{"formula": "amorphous SiO2/HfO2 with an oxide layer of 50% Al and 50% Hg", "xc": "ML-r2SCAN meta-GGA", "remark": "a learned potential made the glass; this method failed a lab check; the HfO2 is largely crystalline", "gate threshold voltage shift [V]": -0.46}
{"formula": "amorphous SiO2/HfO2 with an oxide layer of 75% Zr and 25% Hg", "xc": "ML-r2SCAN meta-GGA", "remark": "a learned potential made the glass; this method failed a lab check; the HfO2 is largely crystalline", "gate threshold voltage shift [V]": -0.46}
{"formula": "stack with a mixed oxide of phosphorus (50%) and thulium (50%) between amorphous SiO2 and amorphous HfO2 at a coverage of 10.9×10¹⁴ cations/cm²", "xc": "ML-r2SCAN meta-GGA", "remark": "a learned potential made the glass; this method failed a lab check; the HfO2 is largely crystalline", "gate threshold voltage shift [V]": -0.27}
{"formula": "stack with a mixed oxide of thulium (75%) and protactinium (25%) between amorphous SiO2 and amorphous HfO2", "xc": "ML-r2SCAN meta-GGA", "remark": "a learned potential made the glass; this method failed a lab check; the HfO2 is largely crystalline", "gate threshold voltage shift [V]": -0.14}
{"formula": "amorphous SiO2/HfO2 interface with 3.6×10¹⁴ beryllium atoms per cm² added as an oxide layer", "xc": "ML-r2SCAN meta-GGA", "remark": "a learned potential made the glass; this method failed a lab check; the HfO2 is largely crystalline", "gate threshold voltage shift [V]": 0.05}
{"formula": "stack with a mixed oxide of lithium (75%) and titanium (25%) between amorphous SiO2 and amorphous HfO2", "xc": "ML-r2SCAN meta-GGA", "remark": "a learned potential made the glass; this method failed a lab check; the HfO2 is largely crystalline", "gate threshold voltage shift [V]": -0.78}
{"formula": "stack with a mixed oxide of niobium (75%) and lithium (25%) between amorphous SiO2 and amorphous HfO2", "xc": "ML-r2SCAN meta-GGA", "remark": "a learned potential made the glass; this method failed a lab check; the HfO2 is largely crystalline", "gate threshold voltage shift [V]": -0.43}
{"formula": "stack with a mixed oxide of gadolinium (50%) and yttrium (50%) between amorphous SiO2 and amorphous HfO2 at a coverage of 3.6×10¹⁴ cations/cm²", "xc": "ML-r2SCAN meta-GGA", "remark": "a learned potential made the glass; this method failed a lab check; the HfO2 is largely crystalline", "gate threshold voltage shift [V]": -0.43}
{"formula": "amorphous SiO2/HfO2 with an oxide layer of 50% Ag and 50% Sr, at 10.9×10¹⁴ cations/cm²", "xc": "ML-r2SCAN meta-GGA", "remark": "a learned potential made the glass; this method failed a lab check; the HfO2 is largely crystalline", "gate threshold voltage shift [V]": -1.17}
{"formula": "stack with a mixed oxide of silver (75%) and radium (25%) between amorphous SiO2 and amorphous HfO2", "xc": "ML-r2SCAN meta-GGA", "remark": "a learned potential made the glass; this method failed a lab check; the HfO2 is largely crystalline", "gate threshold voltage shift [V]": -1.11}
{"formula": "stack with a mixed oxide of thulium (75%) and carbon (25%) between amorphous SiO2 and amorphous HfO2", "xc": "ML-r2SCAN meta-GGA", "remark": "a learned potential made the glass; this method failed a lab check; the HfO2 is largely crystalline", "gate threshold voltage shift [V]": -0.29}
{"formula": "amorphous SiO2/HfO2 with an oxide layer of 50% Rb and 50% Ti", "xc": "ML-r2SCAN meta-GGA", "remark": "a learned potential made the glass; this method failed a lab check; the HfO2 is largely crystalline", "gate threshold voltage shift [V]": -1.13}
{"formula": "amorphous SiO2/HfO2 interface with 10.9×10¹⁴ phosphorus atoms per cm² added as an oxide layer", "xc": "ML-r2SCAN meta-GGA", "remark": "a learned potential made the glass; this method failed a lab check; the HfO2 is largely crystalline", "gate threshold voltage shift [V]": -0.48}
{"formula": "stack with a mixed oxide of barium (75%) and lithium (25%) between amorphous SiO2 and amorphous HfO2", "xc": "ML-r2SCAN meta-GGA", "remark": "a learned potential made the glass; this method failed a lab check; the HfO2 is largely crystalline", "gate threshold voltage shift [V]": -1.30}
{"formula": "stack with a mixed oxide of carbon (50%) and scandium (50%) between amorphous SiO2 and amorphous HfO2", "xc": "ML-r2SCAN meta-GGA", "remark": "a learned potential made the glass; this method failed a lab check; the HfO2 is largely crystalline", "gate threshold voltage shift [V]": -0.31}
{"formula": "stack with a mixed oxide of calcium (75%) and actinium (25%) between amorphous SiO2 and amorphous HfO2", "xc": "ML-r2SCAN meta-GGA", "remark": "a learned potential made the glass; this method failed a lab check; the HfO2 is largely crystalline", "gate threshold voltage shift [V]": -0.83}
{"formula": "amorphous SiO2/HfO2 with an oxide layer of 75% Th and 25% Sr", "xc": "ML-r2SCAN meta-GGA", "remark": "a learned potential made the glass; this method failed a lab check; the HfO2 is largely crystalline", "gate threshold voltage shift [V]": -0.61}
{"formula": "stack with a mixed oxide of samarium (50%) and lithium (50%) between amorphous SiO2 and amorphous HfO2", "xc": "ML-r2SCAN meta-GGA", "remark": "a learned potential made the glass; this method failed a lab check; the HfO2 is largely crystalline", "gate threshold voltage shift [V]": -0.72}
{"formula": "stack with a mixed oxide of sodium (75%) and vanadium (25%) between amorphous SiO2 and amorphous HfO2", "xc": "ML-r2SCAN meta-GGA", "remark": "a learned potential made the glass; this method failed a lab check; the HfO2 is largely crystalline", "gate threshold voltage shift [V]": -1.34}
{"formula": "stack with a mixed oxide of thallium (75%) and tellurium (25%) between amorphous SiO2 and amorphous HfO2", "xc": "ML-r2SCAN meta-GGA", "remark": "a learned potential made the glass; this method failed a lab check; the HfO2 is largely crystalline", "gate threshold voltage shift [V]": -1.11}
{"formula": "amorphous SiO2/HfO2 with an oxide layer of 75% Gd and 25% W", "xc": "ML-r2SCAN meta-GGA", "remark": "a learned potential made the glass; this method failed a lab check; the HfO2 is largely crystalline", "gate threshold voltage shift [V]": -0.31}
{"formula": "stack with a mixed oxide of aluminum (75%) and scandium (25%) between amorphous SiO2 and amorphous HfO2", "xc": "ML-r2SCAN meta-GGA", "remark": "a learned potential made the glass; this method failed a lab check; the HfO2 is largely crystalline", "gate threshold voltage shift [V]": 0.07}
{"formula": "stack with a mixed oxide of calcium (75%) and cerium (25%) between amorphous SiO2 and amorphous HfO2", "xc": "ML-r2SCAN meta-GGA", "remark": "a learned potential made the glass; this method failed a lab check; the HfO2 is largely crystalline", "gate threshold voltage shift [V]": -0.75}
{"formula": "stack with a mixed oxide of bismuth (50%) and rubidium (50%) between amorphous SiO2 and amorphous HfO2", "xc": "ML-r2SCAN meta-GGA", "remark": "a learned potential made the glass; this method failed a lab check; the HfO2 is largely crystalline", "gate threshold voltage shift [V]": -1.47}
{"formula": "stack with a mixed oxide of vanadium (75%) and cesium (25%) between amorphous SiO2 and amorphous HfO2", "xc": "ML-r2SCAN meta-GGA", "remark": "a learned potential made the glass; this method failed a lab check; the HfO2 is largely crystalline", "gate threshold voltage shift [V]": -0.88}
{"formula": "stack with a mixed oxide of sodium (75%) and europium (25%) between amorphous SiO2 and amorphous HfO2", "xc": "ML-r2SCAN meta-GGA", "remark": "a learned potential made the glass; this method failed a lab check; the HfO2 is largely crystalline", "gate threshold voltage shift [V]": -1.35}
{"formula": "amorphous SiO2/HfO2 interface with 3.6×10¹⁴ thallium atoms per cm² added as an oxide layer", "xc": "ML-r2SCAN meta-GGA", "remark": "a learned potential made the glass; this method failed a lab check; the HfO2 is largely crystalline", "gate threshold voltage shift [V]": -1.16}
{"formula": "amorphous SiO2/HfO2 with an oxide layer of 75% Pm and 25% B", "xc": "ML-r2SCAN meta-GGA", "remark": "a learned potential made the glass; this method failed a lab check; the HfO2 is largely crystalline", "gate threshold voltage shift [V]": -0.45}
{"formula": "amorphous SiO2/HfO2 interface with 3.6×10¹⁴ bismuth atoms per cm² added as an oxide layer", "xc": "ML-r2SCAN meta-GGA", "remark": "a learned potential made the glass; this method failed a lab check; the HfO2 is largely crystalline", "gate threshold voltage shift [V]": -0.72}
{"formula": "stack with a mixed oxide of radium (75%) and vanadium (25%) between amorphous SiO2 and amorphous HfO2", "xc": "ML-r2SCAN meta-GGA", "remark": "a learned potential made the glass; this method failed a lab check; the HfO2 is largely crystalline", "gate threshold voltage shift [V]": -1.02}
{"formula": "stack with a mixed oxide of dysprosium (50%) and rubidium (50%) between amorphous SiO2 and amorphous HfO2", "xc": "ML-r2SCAN meta-GGA", "remark": "a learned potential made the glass; this method failed a lab check; the HfO2 is largely crystalline", "gate threshold voltage shift [V]": -1.20}